- GaVO4 [Cmcm], interstitial Ga: ML-HSE (remark: further charges may be stable) transition level above valence band (0/-1) 4.41 eV
- CaY4Si5O17 [P21/m], Ca(Y) center: ML-HSE (remark: further charges may be stable) transition level above valence band (0/-1) 0.82 eV